Machine-learning estimates, not calculations

## cubic RhSi(111) grown on cubic Si(111)
ML-estimated r²SCAN+rVV10 results
remark: this method failed a lab check: work of separation
ideal work of separation: 3.75 J/m^2

## tetragonal FePt(101) grown on cubic TiN(100)
ML-estimated r²SCAN+rVV10 results
ideal work of separation: 2.01 J/m^2

## Ga(010)/C(0001) (graphite structure)
ML-estimated r²SCAN+rVV10 results
remark: this method failed its lab check
ideal work of separation: 0.28 J/m^2

## tetragonal Ca4As2O(101) grown on zinc-blende ZnTe(100)
ML-estimated r²SCAN+rVV10 results
ideal work of separation: 0.97 J/m^2

## hexagonal Tc(0001) grown on CsCl-type LiTl(111)
ML-estimated r²SCAN+rVV10 results
ideal work of separation: 2.42 J/m^2

## α-V2C(110) grown on cubic MgPd(110)
ML-estimated r²SCAN+rVV10 results
ideal work of separation: 3.05 J/m^2

## hexagonal SrAg5(0001) grown on monoclinic Pt3Si(11-1)
ML-estimated r²SCAN+rVV10 results
ideal work of separation: 2.87 J/m^2

## rhombohedral InF3(01-12) grown on monoclinic Lu2WO6(100)
ML-estimated r²SCAN+rVV10 results
ideal work of separation: 1.74 J/m^2

## I4/mmm TaNi2(110) on Immm LiC(101)
ML-estimated r²SCAN+rVV10 results
remark: this method failed a lab check: work of separation
ideal work of separation: 1.84 J/m^2

## Sr(111)/GaN(11−20) (wurtzite type)
ML-estimated r²SCAN+rVV10 results
remark: this method failed its lab check
ideal work of separation: 1.7 J/m^2

## La(111)/TiO2(110) (brookite structure)
ML-estimated r²SCAN+rVV10 results
remark: this method failed a lab check: a work of adhesion's change between two substrates
ideal work of separation: 2.35 J/m^2

## fcc Ag(110) grown on monoclinic BiSe2(10-1)
ML-estimated r²SCAN+rVV10 results
remark: this method failed a lab check: work of separation
ideal work of separation: 1.21 J/m^2

## P63/mmc Be(10-11) on P21/c BaO2H2(001)
ML-estimated r²SCAN+rVV10 results
remark: this method failed a lab check: work of separation
ideal work of separation: 0.44 J/m^2

## Sc(0001)/Al-terminated Ti2AlC(0001) (211 MAX type)
ML-estimated r²SCAN+rVV10 results
remark: this method has passed no lab check, and failed one on pairs that react
ideal work of separation: 2.97 J/m^2

## hexagonal LaZn5(11-21) grown on delafossite PtCoO2(0001)
ML-estimated r²SCAN+rVV10 results
ideal work of separation: 4.89 J/m^2

## tetragonal Ti5Se4(100) grown on tetragonal TiAl3(001)
ML-estimated r²SCAN+rVV10 results
ideal work of separation: 1.4 J/m^2

## tetragonal W5Si3(100) grown on orthorhombic Ge2ON2(010)
ML-estimated r²SCAN+rVV10 results
remark: this method failed a lab check: work of separation
ideal work of separation: 2.73 J/m^2

## MoSi2-type TaNi2(110) grown on orthorhombic Pd3S(111)
ML-estimated r²SCAN+rVV10 results
ideal work of separation: 3.83 J/m^2

## tetragonal Pd4S(110) grown on anti-ThCr2Si2-type Gd2BiO2(101)
ML-estimated r²SCAN+rVV10 results
ideal work of separation: 2.44 J/m^2

## rutile RuO2(100) grown on orthorhombic Sc2Se3(001)
ML-estimated r²SCAN+rVV10 results
remark: this method failed a lab check: work of separation
ideal work of separation: 0.94 J/m^2

## tetragonal Cr5B3(001) grown on cubic GaP(100)
ML-estimated r²SCAN+rVV10 results
remark: this method failed a lab check: work of separation
ideal work of separation: 4.03 J/m^2

## fcc Pb(100) grown on TaN(10-11) (P-62m)
ML-estimated r²SCAN+rVV10 results
ideal work of separation: 1.44 J/m^2

## I-42d CuGaSe2(101) on R-3m Sr2NI(0001)
ML-estimated r²SCAN+rVV10 results
ideal work of separation: 0.27 J/m^2

## P6/mmm VB2(10-12) on Im-3m Fe(100)
ML-estimated r²SCAN+rVV10 results
ideal work of separation: 5.54 J/m^2